Machine-learning estimates, not calculations

We ran ML-r2SCAN+rVV10 on tetragonal YB$_4$(110) on a L12 ThRh$_3$(100) substrate and found that its work of separation is 4.8 J/m².
We ran ML-r2SCAN+rVV10 on Pbcm PbO(100) on Cmc21 Mg2PN3(100) and found that its work of separation is 0.56 J/m².
We ran ML-r2SCAN+rVV10 on monoclinic HfTe$_3$(001) on a cubic AlSb(100) substrate (remark: this method failed a lab check: work of separation) and found that its work of separation is 0.5 J/m².
When cubic HfW$_2$(110) on a B2 NdHg(110) substrate is calculated with ML-r2SCAN+rVV10, the work of separation is 3.24 J/m².
We ran ML-r2SCAN+rVV10 on monoclinic TaSb$_2$(20$\bar{1}$) on a tetragonal ZnP$_2$(001) substrate (remark: this method failed a lab check: work of separation) and found that its work of separation is 0.62 J/m².
We ran ML-r2SCAN+rVV10 on rhombohedral Pd$_{20}$Te$_7$(11$\bar{2}$0) on a rhombohedral BiI$_3$(0001) substrate (remark: this method failed a lab check: work of separation) and found that its work of separation is 0.59 J/m².
We ran ML-r2SCAN+rVV10 on cubic YB$_6$(111) on a rhombohedral La$_2$GeI$_2$(0001) substrate (remark: this method failed a lab check: work of separation) and found that its work of separation is 0.34 J/m².
When Pm-3m SrHg(100) on I-42d CuAlSe2(110) is calculated with ML-r2SCAN+rVV10 (remark: this method failed a lab check: work of separation), the work of separation is 1.45 J/m².
When Fm-3m CaS(100) on P63/mmc InGaO3(0001) is calculated with ML-r2SCAN+rVV10, the work of separation is 0.76 J/m².
When cubic Laves phase ZrW$_2$(111) on a hcp Er(0001) substrate is calculated with ML-r2SCAN+rVV10, the work of separation is 3.96 J/m².
When I4/mcm Ta2B(001) on F-43m GaAs(100) is calculated with ML-r2SCAN+rVV10 (remark: this method failed a lab check: work of separation), the work of separation is 3.31 J/m².
When P213 RhSi(110) on Fm-3m K2Se(111) is calculated with ML-r2SCAN+rVV10 (remark: this method failed a lab check: work of separation), the work of separation is 0.59 J/m².
When the interface between CoAl(110) and scheelite-structured CaMoO$_4$(112) is calculated with ML-r2SCAN+rVV10 (remark: this method failed a lab check: a work of adhesion's change between two substrates), the work of separation is 0.82 J/m².
When hexagonal VP(10$\bar{1}$0) on a cubic Ir$_3$Ge$_7$(100) substrate is calculated with ML-r2SCAN+rVV10, the work of separation is 2.42 J/m².
When cubic LaMg(111) on a hexagonal YCu$_5$(10$\bar{1}$0) substrate is calculated with ML-r2SCAN+rVV10, the work of separation is 2.46 J/m².
When hexagonal C(0001) on a rhombohedral AlF$_3$(0001) substrate is calculated with ML-r2SCAN+rVV10 (remark: this method failed a lab check: work of separation), the work of separation is 0.21 J/m².
When the interface between Co(0001) and fluorite-structured CoSi$_2$(111) is calculated with ML-r2SCAN+rVV10 (remark: this method has passed no lab check, and failed one on pairs that react), the work of separation is 3.85 J/m².
We ran ML-r2SCAN+rVV10 on full-Heusler Co$_2$FeAl(110) on a tetragonal FePt(001) substrate and found that its work of separation is 4.84 J/m².
When tetragonal MnO$_2$(100) on a cubic PbS(100) substrate is calculated with ML-r2SCAN+rVV10, the work of separation is 0.84 J/m².
We ran ML-r2SCAN+rVV10 on cubic ZrRu(111) on an orthorhombic ZrTe$_5$(010) substrate and found that its work of separation is 2.51 J/m².
When hexagonal MoP(10$\bar{1}$1) on a cubic LaTe(100) substrate is calculated with ML-r2SCAN+rVV10, the work of separation is 1.88 J/m².
We ran ML-r2SCAN+rVV10 on hexagonal AuSn(10$\bar{1}$0) on a hexagonal CdS(10$\bar{1}$0) substrate (remark: this method failed a lab check: work of separation) and found that its work of separation is 0.61 J/m².
We ran ML-r2SCAN+rVV10 on cubic HfC(100) on an orthorhombic BaI$_2$(100) substrate (remark: this method failed a lab check: work of separation) and found that its work of separation is 0.31 J/m².
We ran ML-r2SCAN+rVV10 on monoclinic Cu$_6$Sn$_5$(001) on a monoclinic SrSiO$_3$(100) substrate (remark: this method failed a lab check: work of separation) and found that its work of separation is 0.8 J/m².